Estimates, from a fitted model

# ML-estimated T_m [K]; ML-estimated thermal conductivity [W/(m K)]
CsB15 is 2300, 51
Li6Nd2Be9Sb4P6 is 1500, 3.9
La3Pt2S8Br is 1500, 1.4
NaCoCl3 (#62) is 680, 1.3
AgRuI4 is 660, 0.68
AsF3O is 350, 2.1
Pr2Pt2O7 is 1900, 5.0
C23H12F3AgO6S4 (#2) is 540, 2.4
NdOs (Pm-3m) is 1800, 21
BaGa2S6Sn (#146) is 1300, 0.9
La3Zr2AlGa3 is 1500, 2.1
Pd3Cd is 1500, 65
Mg2Ge0.63C0.37 is 1400, 4.6
NaAl is 770, 13
ZrP1.31S0.69 is 1700, 8
Zr2Mg is 1400, 18
Rb3PrBr6 is 970, 0.59
K3Sb2 is 900, 0.8
AgBiO2 is 1200, 1.8
TaSe4 is 1200, 4.8
CaGdMn2 is 1200, 3.4
Mg2Tl2SiO7 is 1500, 3.0
Y3Si6N11 is 2100, 9
HoB is 1900, 23
V2P is 2100, 19
PbCdSiS4 (#40) is 1200, 0.8
EuBr5 is 510, 0.71
TeF2 is 590, 1.9
CuRh1.59Pt0.41Te4 (#227) is 1200, 3.0
Sr5Bi3 is 1600, 1.1
LiSmAu3 is 1300, 21
TiP2 (P6/mmm) is 1600, 14